Surrogate-model predictions

Q: What does ML-estimated r²SCAN+rVV10 give for cubic IrP3(110)/MgAgAs-type HoAuSn(110)?
A: The work of separation W_sep is 2.37 J/m^2.